ML-r2SCAN meta-GGA predicts that an amorphous SiO2/HfO2 stack with an oxide layer whose cations are 75% sodium and 25% molybdenum (remark: a learned potential made the glass; this method failed a lab check; the HfO2 is largely crystalline) has a threshold voltage shift ΔVth of -1.40 V.
ML-HSE06 + spin-orbit coupling predicts that Al0.9375Ga0.0625As0.125Sb0.875/MgSe, pseudomorphic on InP(001) (remark: this method failed a lab check) has a valence band offset Ev(Al0.9375Ga0.0625As0.125Sb0.875) − Ev(MgSe) of 2.4 eV.
ML-HSE06 hybrid DFT predicts that the (103) surface of MgCa2O3 (Immm) (from the bulk band edges) has an ionization potential of 5.0 eV.
an ML model of a learned potential gives amorphous Ga69La19Mg12 oxynitride with 24% N a mass density of 4.7 g cm⁻³.
ML-HSE06 on a learned potential's paths predicts that Zn_{i} diffusion in LiZn2ScS4 (R-3m) (ion charge: 3, path: the easiest) has a diffusion barrier of 0.7 eV.
ML-r2SCAN meta-GGA predicts that Li2CaMg4Al2N6 (P-1) has a K0 of 117 GPa.
ML-r²SCAN+rVV10 with HSE06 band edges predicts that an orthorhombic Ag3Sn(100)/orthorhombic Sr2SnS4(010) stack (remark: this method failed a lab check) has an electron barrier height of 1.6 eV.
ML-r2SCAN meta-GGA gives the interface between Os3Nb and amorphous HfSiO4 (remark: a learned potential made the glass) an ideal work of separation with unrelaxed surfaces of 1.7 J m-2.